Estimates for ideal, clean interfaces

According to ML-predicted r²SCAN+rVV10, a film of hexagonal V₂AlC(0001) on trigonal GeO₂(101̄1) (remark: this method failed a lab check: work of separation) has a work of interfacial separation of 3.04 J/m^2.